To the reader: each result here is what a machine-learned model estimates the named functional would give, not a calculation or measurement. Some random noise has been added.

The ML-predicted r2SCAN meta-GGA number for the best-site segregation energy (interface minus semiconductor interior) of boron on a host lattice site at the buried interface of Al-covered SiGe(001) (remark: an idealized interface) is -0.2 eV.
Entry for Hf₅Ge₃ on SiGe(001) with interstitial chlorine at the interface (remark: an idealized interface): ML-predicted r2SCAN meta-GGA segregation energy (minimum dopant energy over interface sites minus its energy within the semiconductor) = -2.4 eV.
What does ML-predicted r2SCAN meta-GGA give for the solute segregation energy (energy with the dopant at its preferred interface site less that with it in the semiconductor) of interstitial nitrogen at the interface of Ge(111) with an overlayer of La₅Si₃ (relaxed from COD 1531377) (remark: an idealized interface)? -3.39 eV.
The table lists the ML-predicted r2SCAN meta-GGA dopant segregation energy (best interface site relative to the semiconductor interior, negative if the interface is preferred) for the Au_i defect at the boundary between SiGe(001) and a film of Pt₃Si (remark: an idealized interface) as -2.1 eV.
With the ML-predicted r2SCAN meta-GGA functional, the segregation energy (best interface site versus semiconductor bulk, negative values favour pile-up) for TaGe₂ on Si(110) with the Sn_Si substitutional defect at the interface (remark: an idealized interface) works out to -0.4 eV.
In this work, the segregation energy (dopant energy at the best interface site minus that inside the semiconductor) for substitutional carbon on the Ge site in the interfacial region of PtGe₂ (CaCl2 type)/Ge(001) (remark: an idealized interface) at the ML-predicted r2SCAN meta-GGA level is -0.6 eV.
Estimated interfacial dopant segregation energy for aluminum at a site normally held by Si sitting between the Mo (bcc) film and the SiGe(001) surface (remark: an idealized interface) (ML-predicted r2SCAN meta-GGA): -0.9 eV.
The ML-predicted r2SCAN meta-GGA data give the dopant segregation energy for molybdenum at an interstitial site at the interface between SrSi and Ge(001) (remark: an idealized interface) as -2.2 eV.
The table lists the ML-predicted r2SCAN meta-GGA dopant segregation energy (best interface site relative to the semiconductor interior, negative if the interface is preferred) for interstitial hafnium at the boundary between Si(111) and a film of LaSe (remark: an idealized interface) as about -1.61 eV.
The ML-predicted r2SCAN meta-GGA result for the dopant segregation energy (positive if the dopant prefers the semiconductor interior to every interface site) of the Ru_i defect placed at the Hf₅Ge₃-on-Si(110) interface (remark: an idealized interface) is -3.4 eV.
The entry for substitutional magnesium placed at the Zr₅Ge₃-on-SiGe(001) interface (remark: an idealized interface) records the ML-predicted r2SCAN meta-GGA dopant segregation energy (best interface site relative to the semiconductor interior, negative if the interface is preferred) as -1.8 eV.
Estimated interface segregation energy (referenced to the dopant inside the semiconductor, negative if the best interface site attracts it) for an interface between ScPt₃ and Si(111) containing the silver interstitial (remark: an idealized interface) (ML-predicted r2SCAN meta-GGA): -2.0 eV.
Estimated segregation energy (minimum dopant energy over interface sites minus its energy within the semiconductor) for an interstitial manganese atom at the junction of Ga (α-gallium) and Si(110) (remark: an idealized interface) (ML-predicted r2SCAN meta-GGA): -2.2 eV.
We consider one iron atom in an interstitial position at the boundary between Si(110) and a film of Pt₂Sn₃ (remark: an idealized interface), for which the ML-predicted r2SCAN meta-GGA minimum segregation energy (interface minus semiconductor interior, at the most favourable site) is -1.03 eV.
Result for germanium on a host lattice site at the interface of Si(001) with an overlayer of Ca₅Ge₃ (remark: an idealized interface), ML-predicted r2SCAN meta-GGA level, segregation energy (best interface site versus semiconductor bulk, negative values favour pile-up): -0.3 eV.
Estimated interface segregation energy (referenced to the dopant inside the semiconductor, negative if the best interface site attracts it) for fluorine at an interstitial site at the interface between LaZn₄ and Si(001) (remark: an idealized interface) (ML-predicted r2SCAN meta-GGA): -2.6 eV.
